Task: estimate the ML-r²SCAN result for amorphous Fe57B19Co6Nb18 (remark: a learned potential made the glass; the modulus is about 15% above a fully relaxed glass's).
Answer: Young's modulus 167 GPa

Q: What does ML-r2SCAN+rVV10 give for glassy Si₂₆.₉P₃.₆B₂.₇O₆₆.₈ (remark: a learned potential made the glass)?
A: The Young's modulus is 59 GPa.

Task: estimate the ML-r2SCAN+rVV10 result for glassy molybdenum-phosphorus-oxygen (18 at.% Mo, 78 at.% P and 4 at.% O, 2.517 g/cm3) (remark: a learned potential made the glass).
Answer: Young's modulus 108 GPa

Q: What does ML-r2SCAN+rVV10 give for amorphous Ti73W25Ga2 oxide (remark: a learned potential made the glass)?
A: The Young's modulus is 83 GPa.

Task: estimate the ML-r2SCAN+rVV10 result for glassy Ge₂₈Ta₃.₆Bi₁.₃O₆₇.₁ (remark: a learned potential made the glass).
Answer: Young's modulus 48.0 GPa

Q: What does ML-r2SCAN+rVV10 give for amorphous Ge27As26In12Se35 (remark: a learned potential made the glass)?
A: The Young's modulus is 34.8 GPa.

Q: What does ML-r2SCAN+rVV10 give for glassy lead-sulfur (19 at.% Pb and 81 at.% S) (remark: a learned potential made the glass)?
A: The Young's modulus is 15.1 GPa.

Q: What does ML-r2SCAN+rVV10 give for amorphous Al59Ta27La14 oxide (remark: a learned potential made the glass)?
A: The Young's modulus is 117 GPa.

Task: estimate the ML-r2SCAN+rVV10 result for glassy In₁₈.₆Ti₁₇.₉O₆₃.₆ (remark: a learned potential made the glass).
Answer: Young's modulus 114 GPa

Q: What does ML-r2SCAN+rVV10 give for glassy Si₂₃.₇Al₉.₆Zr₆.₈O₂₈.₇N₃₁.₁ (remark: a learned potential made the glass)?
A: The Young's modulus is 164 GPa.

Q: What does ML-r2SCAN+rVV10 give for glassy Ta₁₃Hf₁₁.₁La₆.₅Al₂O₆₇.₄ (remark: a learned potential made the glass)?
A: The Young's modulus is 107 GPa.

Task: estimate the ML-r2SCAN+rVV10 result for glassy germanium-tellurium-sulfur (31 at.% Ge, 41 at.% Te and 28 at.% S) (remark: a learned potential made the glass).
Answer: Young's modulus 20.4 GPa

Q: What does ML-r2SCAN+rVV10 give for amorphous Ni59Ga22Ti19 oxide (remark: a learned potential made the glass)?
A: The Young's modulus is 110 GPa.

Task: estimate the ML-r2SCAN+rVV10 result for amorphous W70La30 oxide (remark: a learned potential made the glass).
Answer: Young's modulus 41.7 GPa

Q: What does ML-r2SCAN+rVV10 give for amorphous Zn62Si38 oxynitride with 33% N (remark: a learned potential made the glass)?
A: The Young's modulus is 109 GPa.

Task: estimate the ML-r2SCAN+rVV10 result for glassy Sn₂₀.₈In₆.₁Al₄.₇Ga₄.₃O₆₄.₂ (remark: a learned potential made the glass).
Answer: Young's modulus 130 GPa